Estimates for ideal, clean interfaces

Q: What does ML-predicted r²SCAN+rVV10 give for Pm3̄m FeNi₃(111) on a P6̄m2 tungsten carbide (112̄0) substrate?
A: The interface separation energy is 4.29 J m-2.

Q: What does ML-predicted r²SCAN+rVV10 give for Fm3̄m Co₂FeAl(110) on an I4̄2d silver gallium sulfide (101) substrate (remark: this method failed a lab check: work of separation)?
A: The interface separation energy is 1.84 J m-2.

Q: What does ML-predicted r²SCAN+rVV10 give for Pbcn FeAl₃Si₂(001) on a Pm3̄n niobium-tin(100) substrate?
A: The interface separation energy is 3.58 J m-2.

Task: estimate the ML-predicted r²SCAN+rVV10 result for P6₃/mmc tantalum disulfide (0001) on a R3̄m RbTmO₂(0001) substrate (remark: this method failed a lab check: work of separation).
Answer: interface separation energy 0.63 J m-2

Q: What does ML-predicted r²SCAN+rVV10 give for Pna2₁ zinc germanium nitride (010) on a P2/c yttrium tantalate (001) substrate?
A: The interface separation energy is 2.38 J m-2.

Task: estimate the ML-predicted r²SCAN+rVV10 result for I4/mmm titanium trialuminide (112) on a Pmc2₁ AlInN₂(010) [wurtzite (10-10)] substrate (remark: this method failed a lab check: work of separation).
Answer: interface separation energy 2.32 J m-2

Q: What does ML-predicted r²SCAN+rVV10 give for P3̄m1 discandium carbide (0001) on a Fddd titanium disilicide (111) substrate?
A: The interface separation energy is 2.91 J m-2.

Task: estimate the ML-predicted r²SCAN+rVV10 result for P6₂22 niobium digermanide (101̄0) on an I4/m Zr₅Te₄(100) substrate.
Answer: interface separation energy 1.15 J m-2

Task: estimate the ML-predicted r²SCAN+rVV10 result for Fddd SrN₆(011) on a Fd3̄m cobalt chromite (110) substrate.
Answer: interface separation energy 1.21 J m-2

Task: estimate the ML-predicted r²SCAN+rVV10 result for Im3̄m chromium(100) on a P6₃/mcm pentatitanium trisilicide (101̄0) substrate.
Answer: interface separation energy 3.54 J m-2

Task: estimate the ML-predicted r²SCAN+rVV10 result for Pnnm copper diselenide (010) on a Fd3̄m bismuth iridate (110) substrate.
Answer: interface separation energy 1.37 J m-2

Q: What does ML-predicted r²SCAN+rVV10 give for Pnma IrGe(101) on a P6₃/mmc Ti₂AlN(101̄0) substrate?
A: The interface separation energy is 2.46 J m-2.